Machine-learning estimates, not calculations

Formula & Functional & Remark & Work of separation [J/m^2] \\
\hline
Sc$_2$C(0001) [P$\bar{3}$m1] grown on SnNb$_2$O$_6$(100) [C2/c] & estimated r2SCAN+rVV10 & this method failed a lab check: work of separation & 1.49 \\
Cmcm Zr3AlN(001) on C2/m Ti8Se3(20-1) & estimated r2SCAN+rVV10 & - & 3.51 \\
Cu$_3$Al(001) [Pmmn] grown on Pm(0001) [P6$_3$/mmc] & estimated r2SCAN+rVV10 & - & 2.83 \\
Ba(110)–ZrSi(210) interface & estimated r2SCAN+rVV10 & this method has passed no lab check, and failed one on pairs that react & 1.49 \\
P6/mmm YSi2(10-11) on Pm-3m FeRh(111) & estimated r2SCAN+rVV10 & - & 2.97 \\
ZrSi$_2$(001) [Cmcm] grown on Hf$_2$N$_2$S(01$\bar{1}$1) [P$\bar{3}$m1] & estimated r2SCAN+rVV10 & this method failed a lab check: work of separation & 1.97 \\
Mo$_2$C(111) [Pbcn] grown on VP(10$\bar{1}$0) [P6$_3$/mmc] & estimated r2SCAN+rVV10 & - & 3.36 \\
P6/mmm ScB2(10-11) on R-3c LaCuO3(11-20) & estimated r2SCAN+rVV10 & - & 5.11 \\